Neural-network predictions (not calculations).

We ran ML-r2SCAN+U on Ba2Bi2O5 (P21/m) (at 300 K) and found that its isotopically pure lattice thermal conductivity is 1.7 W/(m K).